Neural-network predictions for materials that may not exist:

Crystal, Space group, Method, Remark, Result
amorphous Al₂O₃/CaO-doped SiO₂ (11.1 mol% Al₂O₃ and 5.6 mol% CaO), -, ML-r2SCAN+rVV10, a learned potential made the glass, Young modulus 72 GPa
FeSeO₄ (ferrous selenate), "Imma, #74", ML-r2SCAN+U, without LO-TO splitting, ω_max(Γ) 900 1/cm
CsF (caesium fluoride), "Fm3̄m, #225", ML-r2SCAN+rVV10, -, bulk modulus 28.2 GPa
"junction between Ga₀.₄₃₇₅In₀.₅₆₂₅As and ZnTe₀.₆₈₇₅S₀.₃₁₂₅, pseudomorphic on Zn₀.₆₂₅Cd₀.₃₇₅Se(001)", -, ML-HSE06 with spin–orbit coupling, this method failed a lab check, valence band offset of In₀.₅₆₂₅Ga₀.₄₃₇₅As with respect to ZnS₀.₃₁₂₅Te₀.₆₈₇₅ 0.24 eV